Machine-learning estimates, not calculations

| crystal | method | interface separation energy [J m⁻²] |
|---|---|---|
| HfB2 (0001)/Pd7Se4 (110) interface | ML-estimated r2SCAN+rVV10 | 4.5 |
| Mo (110)/Ti2AlN (0001) interface | ML-estimated r2SCAN+rVV10 | 5.78 |
| SrHg (100)/Mo2B (001) interface | ML-estimated r2SCAN+rVV10 | 2.59 |
| P63/mmc MoTe2(0001) on P-31m InSiTe3(0001) | ML-estimated r2SCAN+rVV10 | 0.31 |
| Zn2SnO4 (101) [spinel (111)]/SnS2 (0001) interface | ML-estimated r2SCAN+rVV10 | 0.46 |
| MnPd (101)/PtSi (011) interface | ML-estimated r2SCAN+rVV10 | 2.78 |
| ThS2 (001)/Fe2O3 (0001) interface | ML-estimated r2SCAN+rVV10 | 1.6 |
| ErMg (110)/Ir (110) interface | ML-estimated r2SCAN+rVV10 | 4.94 |